# Neural-network predictions

We ran an ML model of a dielectric-dependent hybrid + SOC on the interface of β-Al0.75In0.5Ga0.75O3 with β-AlGaO3 on a (010) β-Ga2O3 substrate (remark: this method failed a lab check) and found that its barrier height for electrons going from β-Al0.75In0.5Ga0.75O3 to β-AlGaO3 is 1.14 eV. When the barium molybdenum oxide Ba2MoO5 in I4mm, tetragonal is calculated with ML-r2SCAN, the electron effective mass is 3.0 mₑ.